Values estimated by a neural network for materials that may not exist

HfB2 on AlGaN2(10-10) by ML-DFT-r2SCAN => specific interface energy γ_i 1.65 J m-2
Nb3Os on Si(111) by ML-DFT-r2SCAN => specific interface energy γ_i 0.18 J m-2
CrSi on GaN(0001) by ML-DFT-r2SCAN => specific interface energy γ_i 1.95 J m-2
InGaAs₂(110) covered by Ni₃Si by ML-DFT-r2SCAN => specific interface energy γ_i 1.21 J m-2
AlGaSb₂(001) covered by VSi₂ by ML-DFT-r2SCAN => specific interface energy γ_i 1.68 J m-2
Si(001) covered by Mo₃Ga, with La segregation by ML-DFT-r2SCAN => specific interface energy γ_i 0.86 J m-2
InAlAs₂(110) covered by Nb₃Pt by ML-DFT-r2SCAN => specific interface energy γ_i 0.87 J m-2
NbSi2 on AlN(10-10) by ML-DFT-r2SCAN => specific interface energy γ_i 2.61 J m-2